Estimates, from a fitted model

compound | ML-estimated fundamental band gap [electron-volts]
Ga6Zn9Ca3GeTe22, 1.28
Mo0.43W0.57S2 (P63/mmc), 1.99
Hg0.9Zn0.1F2, 4.18
Tl0.95Cs0.05Te, 0.32
Cd2MgTe3 (Cmc21), 2.19
Ta3Mg5La7BaO24, 4.60
H0.01Li2.99PO4, 8.20
SnBeAs2, 1.20
La2Ga0.33Bi0.01Sb0.99S5, 1.85
AgPb2I4.8Br0.2, 1.98
Pb2FeGd2O8, 1.95
Si0.94P0.06, 1.07
Al1.96B0.04O3, 8.22
FeI0.8Cl0.2O (P4/nmm), 1.85
Mg1.06Fe0.01Ga1.94O4 (Fd-3m), 5.03
Na3TeClO4, 3.99
NdCuIrSe4, 0.65
BeSi (F-43m), 0.64
Nd2Mn3Sb4S10.8O1.2, 1.33
K3GaP2, 1.48
Ga9Er4NaS20, 2.81
Cu2YbSr2RuO8, 0.94
MoLaN2O, 1.06
Pt(SnN)2, 0.49
CaGe4O9, 5.01
PtS0.2Se0.8, 0.79
Hg4ZnC6O6Br4N6, 3.60
Si0.99Bi0.04Te, 0.88
SrSiAg2Se4, 1.60
SrAl2Fe2O7, 2.82
KTiMn0.06As0.94O5, 2.85
Eu0.04Sr2.96Si2O7, 5.36